Predictions of a model fitted to DFT for real and hypothetical materials (not first-principles results):

Calculations on the Al–In exchange defect in ordered Al0.5625In0.4375N (space group #148) (charge: 0) with ML-r²SCAN yield an energy to exchange two nearby atoms of -0.16 eV.
With ML-HSE06+SOC, we obtain for the interface of In0.125Al0.1875Ga0.6875N with Al0.5625Ga0.4375N on a (0001) GaN substrate (remark: this method failed a lab check) a hole barrier from the first layer into the second of 0.37 eV.
With ML-r²SCAN and r²SCAN+rVV10, we obtain for B2Se2S (space group #44) an electronic permittivity of 7.18.
With ML-r²SCAN+rVV10, we obtain for the (001) surface of Tb8ZrTa7Hg4 (space group Amm2) a work function of 3.17 eV.